Rough figures, taken from calculations and perturbed at random

When a N-on-O substitution complexed with a N-on-O substitution in m-ZrO2 is calculated with approximate DFT-HSE06, the pair binding energy ((N_O–N_O) (q = +2) formed from N_O (q = +1) + N_O (q = +1), energy cost of separating the pair) is 3.23 eV.
When H in an interstitial position complexed with a substitutional Au atom in diamond cubic Si (Fd-3m) is calculated with approximate DFT-HSE06, the pair binding energy (neutral pair from neutral constituents, energy cost of separating the pair) is 1.52 eV.
We ran approximate DFT-HSE06 on Be in an interstitial position complexed with a Cd-on-Ga substitution in wurtzite GaN and found that its pair binding energy ((Cd_Ga–Be_i) (q = +1) formed from Cd_Ga (q = -1) + Be_i (q = +2), energy cost of separating the pair) is 1.23 eV.
We ran approximate DFT-HSE06 on an Y-on-Al substitution complexed with a La-on-Al substitution in alpha-Al2O3 (R-3c) and found that its double donor level (2+/+) below Ec is 7.16 eV.
We ran approximate DFT-HSE06 on a C-on-Si antisite defect complexed with an As-on-Si substitution in 4H-SiC (remark: at or just beyond a band edge in HSE06) and found that its transition level (+/−) above Ev is 3.25 eV.
We ran approximate DFT-HSE06 on a Sc-on-Hf substitution complexed with a Nb-on-Hf substitution in baddeleyite-type HfO2 and found that its pair binding energy ((Nb_Hf–Sc_Hf) (q = -2) formed from Nb_Hf (q = -1) + Sc_Hf (q = -1), energy cost of separating the pair) is -0.25 eV.
We ran approximate DFT-HSE06 on H in an interstitial position complexed with the Hf vacancy in Hf1 O4 Zr1 (Pc) (ordered alloy phase) (remark: the host may rearrange around v_Hf–H_i(+1); v_Hf(0) can rearrange into a lower defect; the host may rearrange around v_Hf(0); v_Hf can rearrange into a lower defect) and found that its pair binding energy ((V_Hf–H_i) (q = +1) formed from V_Hf (q = 0) + H_i (q = +1), energy cost of separating the pair) is 1.02 eV.
When the Si vacancy complexed with a P-on-Si substitution in Hf1 O4 Si1 (I4_1/amd) is calculated with approximate DFT-HSE06 (remark: P_Si–v_Si(+1) can rearrange into a lower defect; P_Si–v_Si can rearrange into a lower defect), the donor level (+/0) below Ec is 4.77 eV.
We ran approximate DFT-HSE06 on a Zr-on-Si substitution complexed with a C-on-O substitution in low quartz (SiO2) and found that its pair binding energy ((C_O–Zr_Si) (q = 0) formed from C_O (q = 0) + Zr_Si (q = 0), energy cost of separating the pair) is -0.86 eV.
When a substitutional S atom complexed with a substitutional S atom in C (Fd-3m) is calculated with approximate DFT-HSE06, the double donor level (2+/+) below Ec is 2.82 eV.
When Li_i diffusion in zincblende GaP (F-43m) (+1 charge state) is calculated with approximate DFT-r2SCAN, the energy barrier for three-dimensional migration is 0.49 eV.
When a F-on-O substitution complexed with an Al-on-La substitution in A-La2O3 is calculated with approximate DFT-HSE06, the pair binding energy ((Al_La–F_O) (q = 0) formed from Al_La (q = -1) + F_O (q = +1), energy cost of separating the pair) is 0.43 eV.
When the Ga vacancy complexed with a Be-on-Ga substitution in monoclinic Ga2O3 is calculated with approximate DFT-HSE06 (remark: Be_Ga–v_Ga can rearrange into a lower defect), the triple acceptor level (2−/3−) above Ev is 2.22 eV.
When the B vacancy complexed with an Al-on-B substitution in h-BN (P6_3/mmc) is calculated with approximate DFT-HSE06 (remark: Al_B–v_B(0) has rearranged away from the named sites), the acceptor level (0/−) above Ev is 2.96 eV.
When the Zn vacancy complexed with a N-on-O substitution in wurtzite ZnO (P6_3mc) is calculated with approximate DFT-HSE06 (remark: N_O–v_Zn can rearrange into a lower defect), the pair binding energy ((N_O–V_Zn) (q = +1) formed from N_O (q = +1) + V_Zn (q = 0), energy cost of separating the pair) is 4.33 eV.
When a Sc-on-Al substitution complexed with a Li-on-Al substitution in wurtzite AlN (P6_3mc) is calculated with approximate DFT-HSE06, the donor level (+/0) above Ev is 0.26 eV.